BaO3Zn (space group P63/mmc)
functional: ML-r²SCAN+U
double refraction: 0.204

KLaO3 (space group Pnma)
functional: ML-HSE06
double refraction: 0.061

Sc2MnSe4 (space group Fd-3m)
functional: ML-HSE06
double refraction: 0.001

Cs2GeF6 (space group P63mc)
functional: ML-HSE06
double refraction: 0.005

Na4CrTaO6 (space group C2)
functional: ML-HSE06, on the structure from r²SCAN+U, of the electrons alone, at long wavelengths
double refraction: 0.188

La4O4Se2Mo (space group Amm2)
functional: ML-r2SCAN
double refraction: 0.649

samarium gallium garnet (Ga5O12Sm3)
functional: ML-HSE06+D3, of the electrons alone, at long wavelengths
double refraction: 0.000

Er(HCO2)3 (space group R3m)
functional: ML-r2SCAN
double refraction: 0.026

Bi6TeO12 (space group R-3)
functional: ML-r2SCAN
double refraction: 0.088

FeGe2KO6 (space group C2/c)
functional: ML-r²SCAN+U and HSE06
double refraction: 0.067

AsNaO4Rb2 (space group Cmc21)
functional: ML-HSE06
double refraction: 0.013

B2Ba3Br2CaN4 (space group R-3m)
functional: ML-HSE06
double refraction: 0.064